Machine-learning estimates, not calculations

I4/mcm Cr5B3 (101) with a P4_2/mnm MoO2 (100) overlayer; ML-r2SCAN+rVV10; work of separation: 3.17 J m-2
Si2N2O (110)/Nb (110) interface; ML-r2SCAN+rVV10 (remark: this method failed its lab check); work of separation: 2.56 J m-2